Surrogate-model predictions

α-CdP2(100) deposited on SiO2(001) (P43212)
functional: estimated r²SCAN+rVV10
work of separation: 1.8 J/m²

trigonal HfTe2(0001) deposited on cubic V3Sn(100)
functional: estimated r²SCAN+rVV10
work of separation: 1.28 J/m²